{"formula": "AsNb₂S₄", "sg": "No. 12", "xc": "ML-r2SCAN meta-GGA", "rms electron group velocity at E_F [×10⁵ m/s]": 3.93}
{"formula": "holmium iridium ruthenium silicide Ho₄Ir₃RuSi₄", "sg": "No. 6", "xc": "ML-r2SCAN meta-GGA", "remark": "4f moments left out", "energy gain of the FM state over the most stable alternative spin configuration [meV per magnetic atom]": 0}
{"formula": "actinium bismuth arsenide Ac₈Bi₂As₇", "sg": "No. 44", "xc": "ML-r²SCAN+rVV10", "minimum principal-axis bare plasma energy ħω_p,min [eV]": 0.96}
{"formula": "intermetallic Co₅ZnAl₄", "sg": "No. 123", "xc": "ML-r2SCAN meta-GGA", "ρ [g/cm3]": 6.81}
{"formula": "lithium manganese iron fluoride LiMnFeF₉", "sg": "No. 102", "case": "at T = 300 K", "xc": "ML-r²SCAN+U", "phonon thermal conductivity (κ_ph) [W/mK]": 1.97}
{"formula": "yttrium gold sulfide Y₃AuS₂", "sg": "No. 71", "xc": "ML-r²SCAN+rVV10", "solar absorptance at zero transmittance [%]": 51.0}
{"formula": "intermetallic La₅PtIn₂", "sg": "No. 55", "xc": "ML-r2SCAN meta-GGA", "intensity reflection coefficient at 550 nm [%]": 57.0}
{"formula": "intermetallic VGaIr₃Rh₃", "sg": "No. 131", "xc": "ML-r2SCAN meta-GGA", "absorption cross section per unit volume of a small sphere in water from 400 to 700 nm [μm²/μm³]": 7.07}